Machine-learning estimates, not calculations

We ran estimated r2SCAN+rVV10 on MgPd (111) on Hf3AlN (001) and found that its interfacial work of separation is 3.2 J m-2.
We ran estimated r2SCAN+rVV10 on P4/nmm TaMoN(001) on Pm-3m Ni3Si(110) and found that its interfacial work of separation is 2.8 J m-2.
When Sr(001) on B-ended MoB2(0001) (rhombohedral MoB2 structure) is calculated with estimated r2SCAN+rVV10 (remark: this method has passed no lab check, and failed one on pairs that react), the interfacial work of separation is 2.6 J m-2.
We ran estimated r2SCAN+rVV10 on HfIr3 (110) on hexagonal Co (0001) and found that its interfacial work of separation is 4.4 J m-2.
We ran estimated r2SCAN+rVV10 on Pt (100) on Au (111) and found that its interfacial work of separation is 3.1 J m-2.
We ran estimated r2SCAN+rVV10 on YSb (100) on V (100) and found that its interfacial work of separation is 2.8 J m-2.
When the rock salt-type KCl (001)/Ni (111) interface is calculated with estimated r2SCAN+rVV10 (remark: this method failed a lab check: a work of adhesion's change between two substrates), the interfacial work of separation is 0.5 J m-2.
We ran estimated r2SCAN+rVV10 on Ima2 Ca2Al2O5(110) on Fm-3m KF(100) and found that its interfacial work of separation is 0.9 J m-2.
We ran estimated r2SCAN+rVV10 on P-3m1 AgScSe2(10-12) on Pnma SrH2(001) and found that its interfacial work of separation is 0.7 J m-2.
When Fm-3m ScS(100) on P-62m TaN(10-11) is calculated with estimated r2SCAN+rVV10, the interfacial work of separation is 1.9 J m-2.
When HfMo2 (100) on Sb (0001) is calculated with estimated r2SCAN+rVV10, the interfacial work of separation is 2.8 J m-2.
When fcc Co (111) on TaRu (101) is calculated with estimated r2SCAN+rVV10, the interfacial work of separation is 4.6 J m-2.
When Fddd Sc2S3(001) on F-43m CuI(110) is calculated with estimated r2SCAN+rVV10, the interfacial work of separation is 0.5 J m-2.
When Pnnm InS(010) on R-3m GaGeTe(0001) is calculated with estimated r2SCAN+rVV10, the interfacial work of separation is 0.2 J m-2.
When Sr2Nb5O9 (001) on V3S (110) is calculated with estimated r2SCAN+rVV10, the interfacial work of separation is 2 J m-2.
When ZrN (100) on Cu3Au (100) is calculated with estimated r2SCAN+rVV10, the interfacial work of separation is 2.4 J m-2.